Surrogate-model predictions

According to ML-HSE06, F substituting for O next to Cu substituting for Hf in hafnium(IV) oxide in Pca2₁, no. 29 (remark: shallow levels aren't counted) has a (-2/-4) transition level above the valence band of 5.78 eV.